Estimated by a model fitted to DFT

β-Ga2O3, extra Ni atom between lattice sites adjacent to the Li_i defect | surrogate HSE06 (remark: shallow levels aren't counted) | E(+2/+1) − E_VBM: 2.85 eV
θ-Al2O3, Be in place of one Al atom beside B on the Al site | estimated HSE06 (remark: shallow levels aren't counted) | ε(+2/+1) referenced to the valence band edge: 0.03 eV
ZrO2 (P21/c), interstitially diffusing Al carrying total charge +1, monoclinic | ML-predicted r2SCAN | kinetic barrier to long-range diffusion: 2.51 eV
Hf0.5Zr0.5O2 in hafnia's polar orthorhombic form, with Hf and Zr in alternate (001) planes, nearest-neighbour configuration of the B-on-Hf substitution and the O_i defect | ML-estimated HSE06 (remark: shallow levels aren't counted) | energy of the -1/-3 transition above the valence band top: 2.47 eV
m-HfO2, Be at an interstitial site immediately neighbouring the O interstitial | ML-HSE06 (remark: shallow levels aren't counted) | 0/-2 transition level relative to the CBM (downward): 0.73 eV
zinc-blende GaAs (F-43m), In on Ga's site next to Li on Ga's site | ML-predicted HSE06 | stabilization energy of the pair in In_Ga(0) + Li_Ga(-1) → In_Ga–Li_Ga(-1): 0.04 eV
SiC (P63mc), Hf on Si moving with a neighbouring V_Si in the 0 charge state, 4H | estimated r2SCAN | migration barrier: 5.14 eV
α-SnO (P4/nmm), nearest-neighbor pair of substitutional Mo on the Sn sublattice and an As_Sn substitution | estimated HSE06 | binding energy (Fermi level at the conduction band's bottom): 0.4 eV
2H-MoS2, nearest-neighbour pair of the Ta_Mo substitutional defect and In at a site normally held by Mo | ML-predicted HSE06 | binding energy for E_F pinned at the conduction band's bottom: -0.88 eV
LaAlO3, Cu_int in charge state 0, rhombohedral | ML-HSE06 | migration energy: 1.24 eV
silicon, interstitial N and Au occupying one Si site on neighbouring sites | ML-predicted HSE06 | pair binding energy (Au_Si(0) + N_i(+1) → Au_Si–N_i(+1)): 1.1 eV
beta-Si3N4, nearest-neighbor pair of Fe on the Si site and C replacing a Si atom | estimated HSE06 | fixed-charge binding energy (q = -1): 0.48 eV
cubic In2O3, Zn_In-N_i pair | ML-estimated HSE06 | binding energy for Zn_In(-1) + N_i(+1) → Zn_In–N_i(0): 1.13 eV
wurtzite GaN (P63mc), F substituting for N next to a Si atom occupying a N site | ML-estimated HSE06 | binding energy associated with F_N(+2) + Si_N(+1) → F_N–Si_N(+3): -0.43 eV
hexagonal La2O3, nearest-neighbour configuration of the Sb_La substitutional defect and a single Hf atom replacing La | ML-HSE06 | binding energy when E_F lies at mid-gap: 0.25 eV
In0.5Ga0.5As, with In and Ga in alternate (001) planes (the real alloy is mostly random), diffusing Pd interstitials in charge state +1 | ML-r2SCAN | activation energy for migration: 0.28 eV
B1 MgO, complex of a C_O substitution and the magnesium vacancy | ML-estimated HSE06 | binding energy with the Fermi level at mid-gap: 1.46 eV
diamond-cubic Ge (Fd-3m), Cl replacing a Ge atom next to Ga replacing a Ge atom | surrogate HSE06 | reaction energy gain for Cl_Ge(+3) + Ga_Ge(-1) → Cl_Ge–Ga_Ge(+2): 1.39 eV
α-BeO, Zn_Be-C_i complex | ML-HSE06 | binding energy (attraction positive) for Zn_Be(0) + C_i(0) → Zn_Be–C_i(0): 0.79 eV
zinc-blende InP, I_P-Te_P complex | surrogate HSE06 (remark: shallow levels aren't counted) | ε(+3/+1) referenced to the valence band edge: 0.98 eV
C (Fd-3m), Al_C substitution paired with Zn at a C site | ML-HSE06 | binding energy (positive if they attract) (Fermi level at the valence band's top): 3.97 eV
sinoite (Si2N2O), complex of K at a Si site and a Fe interstitial | surrogate HSE06 | binding energy at E_F = the valence band's top: 0.31 eV
rutile TiO2 (P42/mnm), Ni_i defect next to a single S atom replacing O | estimated HSE06 (remark: shallow levels aren't counted) | thermodynamic +2/+1 level above the valence band: 1.85 eV
bulk 2H-WSe2, Sn_int, q = 0 | ML-predicted r2SCAN | activation energy for migration: 1.37 eV